Estimates, from a fitted model

For each compound: ML-estimated static dielectric constant; ML-estimated volume per atom [Å³]; ML-estimated optical dielectric constant; ML-estimated Debye temperature [K]; ML-estimated bulk modulus [GPa]
Zn2Hg2H2W2O11, 13.4 12.35 3.99 242 75
MgPtTa2O8, 17.8 11.32 5.1 435 190
K2Zr(HO)6, 9.0 10.90 2.63 394 35
Sm2ZnO4, 15.4 14.69 3.99 379 130
SmTiNbO6, 33.5 12.49 4.91 475 140
Cm SrTa2V2S11, 20.0 21.7 9.7 242 37
SmCo0.8Fe0.2O2.982, 21.0 11.00 5.9 450 180
Mn1.98Cd1.02TeO6, 13.6 12.09 4.02 403 140
LiGa0.05Co0.95O2, 12.3 8.17 5.6 630 160
CuPbO3, 15.5 13.09 7.4 253 54
ScN0.98O0.02, 40.0 11.22 8.7 844 220
SrAlZn3GaO7, 9.3 12.44 3.26 432 120
Sb4Ir3Se12, 24.6 23.4 14.8 204 45
BeAlSiO4(OAg), 8.1 10.32 3.07 592 150
BCl2.8I0.2, 3.29 27.7 2.77 135 6.2
K2Ti0.94V0.06Ge3H2O10, 9.2 13.46 2.88 395 54
YbFe4La3O10, 25.6 12.78 5.2 390 140
Sr2CoSi1.6Ge0.4O7, 8.8 13.97 2.80 447 100
Ba5Nb2Ta2S15, 37.4 24.5 8.1 247 50
Fm-3m Be0.13Mg0.87O, 9.9 9.08 2.98 917 170
CaCo0.92Al0.16Ge0.096Si1.824O6, 8.5 11.17 2.96 607 120
C2 MgH8Br2Se12, 7.8 21.1 5.1 168 14
MgSnP2, 10.8 24.7 7.9 346 63
LiGaSnSe4, 9.5 26.0 6.1 213 28